Surrogate-model predictions

## Pa-3 CuS₂(100) on Fm-3m Pt(111)
estimated r²SCAN+rVV10 results
work of separation: 2 J m⁻²